Approximate values: calculated results with some random noise added.

With exchange and correlation described by approximate PBE0, the binding energy (positive means attraction) for F_O (q = 0) + Ti_Zr (q = -1) → (F_O-Ti_Zr) (q = -1) for F on O's site next to Ti on Zr's site in monoclinic ZrO2 (P21/c) is about 0.57 eV.
Here the energy per unit area to separate the interface into unrelaxed slabs for 1L-α-In2Se3 (octahedral In down) contacted by Co(0001) (remark: the sheet didn't stay whole) is given by approximate r²SCAN+rVV10 as about 2.06 J/m2.
For Sc in Ni at 850 K, approximate DFT-r2SCAN gives the free energy of solute segregation to grain boundaries as -0.60 eV.
[approximate DFT-HSE06] The binding energy (positive means attraction) for neutral defects for Hf on Al's site next to O on N's site in wurtzite AlN (P63mc) is about 1.49 eV.
System: Zn in place of Ge or Si at the interface of Si0.75Ge0.25 on Si(001) (1.69×10¹⁴ per cm²) (remark: the alloy is an ordered stand-in); functional: approximate DFT-r2SCAN; energy with respect to the main interfacial site when replacing Si in the first atomic layer of silicon: about 0.22 eV.
The short answer is that the approximate DFT-r2SCAN metastable charge-state transition level (3+/2+) referenced to the VBM for the N vacancy neighboring O on the N site (VN–ON) in aluminum nitride (AlN) is about 0.03 eV.
Method: approximate DFT-HSE06; property: charge-state transition level (1+/0) referenced to the VBM; structure: Mg on the B site neighboring antisite B on the N sublattice (MgB–BN) in h-boron nitride; value: 2.85 eV.
Modelling Zn on the Ga site neighboring C on the N site (ZnGa–CN) in gallium nitride (GaN) with approximate DFT-HSE06, one finds that the charge-state transition level (4+/1-) under the CBM is about 2.22 eV.
At the approximate DFT-HSE06 level, the acceptor ionization energy (0/1-) for Zr on the La site neighboring Sr on the La site (ZrLa–SrLa) in A-type lanthanum oxide (remark: the host may rearrange around Sr_La–Zr_La(-1)) is 4.65 eV.
